Estimates, from a fitted model

Columns: ML-estimated bulk modulus [gigapascals]; ML-estimated thermal conductivity κ [W m⁻¹ K⁻¹]; ML-estimated formation enthalpy [eV/atom]; ML-estimated melting point [kelvin]
Mg3Ba3Sb2As5F19 is 36.8 1.01 -2.8 808
Br2O7 is 12.2 3.15 0.10 260
SrSc4S7 is 76 2.29 -2.2 1816
MnFeGa [P-62m] is 103 8.8 -0.17 1284
Nd2Ti2W3O16 is 111 1.79 -2.9 1672
Ti0.8905Zr0.0275Al1.042W0.04 [P4/mmm] is 111 24.5 -0.40 1739
Tl2Pb2O7 is 153 2.36 -0.9 1287
Mg0.02Pt0.98 is 284 58 -0.01 1932
TeC4O4 is 11.6 2.94 -0.56 509
AsRhO4 is 126 12.2 -1.2 1271
HgV(SiO3)2 is 119 3.41 -2.6 1549
Tl1.3Cd0.7Mn2O7 is 180 2.70 -1.5 1367
GdPd2.25Ni0.75B0.35 [Pm-3m] is 142 16.5 -0.70 1493
TaPdGa is 189 12.3 -0.43 1556
Mg2TaZn3N5 is 142 3.53 -0.77 1721
GdTi6Sb4 is 97 5.5 -0.73 1904